These calculated values have been blurred a little, so none is exact

[approximate HSE06] HfO2 [Pca21], F on O's site next to La on Hf's site: binding energy of the 0 complex = 0.38 eV
[approximate HSE06] β-Ga2O3, nearest-neighbour configuration of Sn at a site normally held by Ga and Li at a site normally held by Ga: binding energy (positive if they attract) (Fermi level at mid-gap) = 1.12 eV
[approximate HSE06] 4H-SiC, one Mg atom in place of a host Si atom as a nearest neighbour of a single B atom replacing C (remark: B_C–Mg_Si can rearrange into a lower defect): binding energy (positive if they attract) (B_C(-1) + Mg_Si(-2) → B_C–Mg_Si(-3)) = -1.94 eV
[approximate HSE06] θ-Al2O3 [C2/m], Hf substituting for Al next to the Mg_Al substitutional defect: binding energy at E_F = mid-gap = 0.82 eV